Machine-learning estimates, not calculations

Calculations on a TiTc(110) (Pm-3m)/TaRu(101) (P4/mmm) junction with ML-r2SCAN+rVV10 yield a work of separation of 6.22 J/m².